Task: estimate the ML-DFT (r2SCAN) result for Cd2O22Sm6Te3 (C2/m) (calculated at 300 K).
Answer: κL at 100 nm grain size 2.15 W/m·K

Task: estimate the ML-DFT (r2SCAN) result for CrIO6S (P4_2nm) (calculated at 300 K).
Answer: κL at 100 nm grain size 6.3 W/m·K